crystal, space group, case, functional, remark, defect formation energy at mid-gap [eV]
In2 Mo1 O6, P42/mnm, "native O interstitial, in the growth that favours it most", ML-r²SCAN with HSE06 band edges, further charges may be stable, 2.83